formula & space group & functional & bulk modulus [GPa] \\
\hline
Sc3Ni2 & Pmc2_1, orthorhombic & ML-r²SCAN & 89 \\